Surrogate-model predictions

## 3C-carborundum, migration of the K<sub>Si</sub>–V<sub>Si</sub> pair, q = +1
estimated r2SCAN results
migration barrier: 5.1 eV

## alpha-quartz SiO2 (P3221), C on O's site next to interstitial Li
ML-predicted HSE06 results
remark: shallow levels aren't counted
ε(2+/+) − E<sub>v</sub>: 1.26 eV

## beta-gallium sesquioxide, F<sub>O</sub>-Na<sub>Ga</sub> associate
ML-HSE06 results
association energy for neutral pair from neutral constituents (energy cost of separating the pair): 4.35 eV

## zinc blende ZnTe, Mg interstitial migration, q = +2
surrogate HSE06 results
migration barrier: 0.73 eV

## monoclinic hafnium(IV) oxide, Ni<sub>Hf</sub>-Re<sub>Hf</sub> associate
ML-HSE06 results
remark: shallow levels aren't counted
ε(2+/+) − E<sub>v</sub>: 0.93 eV

## HfZrO4 (Pc), Mg on Hf's site next to interstitial N, an ordered alloy
surrogate HSE06 results
association energy for Fermi level at the host's own trapped hole's level (energy cost of separating the pair): 0.44 eV

## hexagonal lanthanum sesquioxide, C<sub>La</sub>-Ti<sub>La</sub> associate
ML-predicted HSE06 results
remark: shallow levels aren't counted
ε(4-/5-) − E<sub>v</sub>: 4.58 eV

## h-BN (P63/mmc), Ti on B's site next to a vacancy of B
ML-estimated HSE06 results
association energy for Ti<sub>B</sub><sup>0</sup> + V<sub>B</sub><sup>2-</sup> -> (Ti<sub>B</sub>-V<sub>B</sub>)<sup>2-</sup> (energy cost of separating the pair): 3.27 eV